Machine-learning estimates.

We ran ML-r2SCAN meta-GGA on Dy8Sn4PdAu7 [P4/mmm] and found that its plasma frequency is 3.20 eV.
We ran ML-DFT (PBEsol) on the (332) surface of GaSnS2 [I4/mcm] and found that its work function is 4.57 eV.
We ran ML-r2SCAN+rVV10 on Cs2Pu2Mg2Te3Se3 [P21/m, monoclinic] and found that its estimated bandgap energy is 0.59 eV.
We ran ML-r2SCAN meta-GGA on YTa6Si6 [Amm2] and found that its K_0 is 190 GPa.
We ran ML-r2SCAN meta-GGA on the (110) surface of Y2Mg2Zr2Cu3Ru2 [Fm-3m] and found that its surface energy γ is 1.41 J m-2.
When P-3m1 Sc2C(0001) on Fd-3m Si(111), fit 3 is calculated with ML-r2SCAN+rVV10 (remark: this method failed a lab check), the ideal work of separation (W_sep) is 3.14 J m-2.
We ran ML-HSE06 hybrid DFT on melt-quenched amorphous gallium-bismuth-silicon-selenium (20 at.% Ga, 9 at.% Bi, 18 at.% Si and 53 at.% Se) (remark: a learned potential made the glass) and found that its estimated band gap excluding tail states is 2.26 eV.
When Zr3TiPdRh3 [Immm, orthorhombic] is calculated with ML-r2SCAN meta-GGA, the plasma frequency is 3.90 eV.
We ran ML-r2SCAN+rVV10 with HSE06 band edges on fcc Co (110)/cubic La2Hf2O7 (110), coincidence cell 2 (remark: this method failed a lab check) and found that its n-type barrier height is 2.15 eV.
When RbMgZnAlS4 [Pc] is calculated with ML-r2SCAN meta-GGA, the heat of formation is -1.37 eV/atom.
When CaHgSe2 [Fd-3m, cubic] is calculated with ML-r2SCAN meta-GGA, the ε_∞ (r2SCAN) is 8.4.
When the GaAs0.875Sb0.125/InAs0.4375P0.5625 interface, (001) orientation, at the in-plane lattice constant of In0.875Al0.125P is calculated with ML-HSE06+SOC (remark: this method failed a lab check), the band offset CBM(InAs0.4375P0.5625) − CBM(GaAs0.875Sb0.125) is -0.13 eV.
We ran ML-r2SCAN with HSE06's shift on melt-quenched amorphous Nb17.2Al8.9B7O66.9 (remark: a learned potential made the glass; this method failed a lab check) and found that its estimated E_g (Tauc) is 4.34 eV.
We ran ML-r2SCAN meta-GGA on NaLiZnSi2O6 [P-1, triclinic] and found that its m_e* is 0.50 m_0.
We ran ML-r2SCAN meta-GGA on melt-quenched amorphous Si31.4Al5.4Zr1.5O37N24.7 (remark: a learned potential made the glass) and found that its DC dielectric constant is 6.71.
We ran ML-r2SCAN with HSE06 band edges on a V(Ge) center in Zn2Cd4Ge3S12 [Cc, monoclinic] (remark: further charges may be stable) and found that its (0/-) defect level above the top of the valence band is 2.14 eV.